Estimates from a network trained on simulations for materials that may not exist (not first-principles results):

We ran ML-HSE06 with spin–orbit coupling on the interface of AlGaAs (Al fraction 0.875) with AlAsSb (Sb fraction 0.4375), pseudomorphic on InP(001) (remark: this method failed a lab check) and found that its valence band lineup (first layer measured from the second layer) is -0.26 eV.

When the interface of InGaAs (In fraction 0.375) with InP, pseudomorphic on GaAs(001) is calculated with ML-HSE06 with spin–orbit coupling (remark: this method failed a lab check), the valence band lineup (first layer measured from the second layer) is 0.44 eV.

When the interface of ZnMgS (Zn fraction 0.25) with AlGaP (Al fraction 0.375), pseudomorphic on GaP(001) is calculated with ML-HSE06 with spin–orbit coupling (remark: this method failed a lab check), the valence band lineup (first layer measured from the second layer) is -1.62 eV.

We ran ML-HSE06 with spin–orbit coupling on the interface of ZnCdSe (Zn fraction 0.4375) with Al0.625Ga0.375As0.25Sb0.75, pseudomorphic on In0.75Al0.25P(001) (remark: this method failed a lab check) and found that its valence band lineup (first layer measured from the second layer) is -1.37 eV.

We ran ML-HSE06 with spin–orbit coupling on the interface of GaAs with InAlP (In fraction 0.5625), pseudomorphic on Al0.625Ga0.375As(001) (remark: this method failed a lab check) and found that its valence band lineup (first layer measured from the second layer) is 0.70 eV.

When GaAs0.125Sb0.875/In0.625Ga0.375P on GaSb(001) is calculated with ML-HSE06 with spin–orbit coupling (remark: this method failed a lab check), the valence band lineup (first layer measured from the second layer) is 0.61 eV.

We ran ML-HSE06 with spin–orbit coupling on the interface of Si0.0625Ge0.875Sn0.0625 with Ge, pseudomorphic on Si(001) (remark: this method failed a lab check) and found that its valence band lineup (first layer measured from the second layer) is 0.07 eV.

We ran ML-HSE06 with spin–orbit coupling on the interface of In0.375Al0.5Ga0.125N with In0.3125Al0.1875Ga0.5N, pseudomorphic on AlN(10−10) (remark: this method failed a lab check) and found that its valence band lineup (first layer measured from the second layer) is -0.07 eV.

We ran ML-HSE06 with spin–orbit coupling on the interface of InGaAs (In fraction 0.3125) with Hg0.5Zn0.5Se0.6875Te0.3125, pseudomorphic on InP(001) (remark: this method failed a lab check) and found that its valence band lineup (first layer measured from the second layer) is 0.13 eV.

We ran ML-HSE06 with spin–orbit coupling on InAs/CdS0.875Se0.125 on Zn0.875Cd0.125Se(001) (remark: this method failed a lab check) and found that its valence band lineup (first layer measured from the second layer) is 1.47 eV.

When the interface of AlGaSb (Al fraction 0.25) with InGaSb (In fraction 0.0625), pseudomorphic on In0.875Al0.125As(001) is calculated with ML-HSE06 with spin–orbit coupling (remark: this method failed a lab check), the valence band lineup (first layer measured from the second layer) is -0.14 eV.

When the interface of In0.9375Ga0.0625As0.5P0.5 with InAlP (In fraction 0.8125), pseudomorphic on GaSb(001) is calculated with ML-HSE06 with spin–orbit coupling (remark: this method failed a lab check), the valence band lineup (first layer measured from the second layer) is 0.16 eV.

We ran ML-HSE06 with spin–orbit coupling on Zn0.125Cd0.875Se0.625Te0.375/Zn0.375Cd0.625Te on CdTe(001) (remark: this method failed a lab check) and found that its valence band lineup (first layer measured from the second layer) is -0.21 eV.

We ran ML-HSE06 with spin–orbit coupling on the interface of GaSb with Al0.875Ga0.125As0.3125Sb0.6875, pseudomorphic on GaSb(110) (remark: this method failed a lab check) and found that its valence band lineup (first layer measured from the second layer) is 0.50 eV.

When the interface of SiSn (Sn fraction 0.125) with In0.1875Al0.5625Ga0.25As0.375Sb0.625, pseudomorphic on AlP(001) is calculated with ML-HSE06 with spin–orbit coupling (remark: this method failed a lab check), the valence band lineup (first layer measured from the second layer) is -0.52 eV.

We ran ML-HSE06 with spin–orbit coupling on the interface of Sb with In0.0625Al0.625Ga0.3125As, pseudomorphic on GaAs(110) (remark: this method failed a lab check) and found that its valence band lineup (first layer measured from the second layer) is 1.56 eV.